A fitted model's guesses for materials that may not exist (not calculations).

We ran ML-r2SCAN meta-GGA on a crystalline Ti₃Ru/amorphous HfSiO₄ stack (remark: a learned potential made the glass; this method failed a lab check) and found that its metal gate effective work function is 4.03 eV.
We ran ML-r2SCAN meta-GGA on a crystalline Zr/amorphous HfSiO₄ stack (remark: a learned potential made the glass; this method failed a lab check) and found that its metal gate effective work function is 3.91 eV.
We ran ML-r2SCAN meta-GGA on a crystalline Pd₃Ir/amorphous Al₂O₃ stack (remark: a learned potential made the glass; this method failed a lab check) and found that its metal gate effective work function is 5.26 eV.
We ran ML-r2SCAN meta-GGA on a NiNb/amorphous SiO₂ stack (remark: a learned potential made the glass; this method failed a lab check) and found that its metal gate effective work function is 4.11 eV.
We ran ML-r2SCAN meta-GGA on Tl3Ag on amorphous Al2O3 (remark: a learned potential made the glass; this method failed a lab check) and found that its metal gate effective work function is 3.78 eV.
We ran ML-r2SCAN meta-GGA on a crystalline TcC/amorphous Al₂O₃ stack, interfacial oxygen 4.5 nm⁻² (remark: a learned potential made the glass; this method failed a lab check) and found that its metal gate effective work function is 4.65 eV.
We ran ML-r2SCAN meta-GGA on Ir3Rh on amorphous HfO2 (remark: a learned potential made the glass; this method failed a lab check) and found that its metal gate effective work function is 4.75 eV.
When a Tl₃Ta/amorphous ZrO₂ stack is calculated with ML-r2SCAN meta-GGA (remark: a learned potential made the glass; this method failed a lab check), the metal gate effective work function is 3.95 eV.
When a crystalline Ti₃AlN₄/amorphous Al₂O₃ stack is calculated with ML-r2SCAN meta-GGA (remark: a learned potential made the glass; this method failed a lab check), the metal gate effective work function is 3.26 eV.
We ran ML-r2SCAN meta-GGA on a V₃Fe/amorphous ZrO₂ stack (remark: a learned potential made the glass; this method failed a lab check) and found that its metal gate effective work function is 3.97 eV.
When a Mg₃Sr/amorphous HfO₂ stack is calculated with ML-r2SCAN meta-GGA (remark: a learned potential made the glass; this method failed a lab check), the metal gate effective work function is 3.21 eV.
When a crystalline MoZrN₂/amorphous HfO₂ stack is calculated with ML-r2SCAN meta-GGA (remark: a learned potential made the glass; this method failed a lab check), the metal gate effective work function is 3.62 eV.
We ran ML-r2SCAN meta-GGA on a PdGa/amorphous Al₂O₃ stack (remark: a learned potential made the glass; this method failed a lab check) and found that its metal gate effective work function is 4.25 eV.
When a largely disordered PdY/amorphous ZrO₂ stack is calculated with ML-r2SCAN meta-GGA (remark: a learned potential made the glass; this method failed a lab check), the metal gate effective work function is 3.51 eV.
We ran ML-r2SCAN meta-GGA on a Ga/amorphous HfSiO₄ stack (remark: a learned potential made the glass; this method failed a lab check) and found that its metal gate effective work function is 4.26 eV.
When an InTi/amorphous ZrO₂ stack is calculated with ML-r2SCAN meta-GGA (remark: a learned potential made the glass; this method failed a lab check), the metal gate effective work function is 3.83 eV.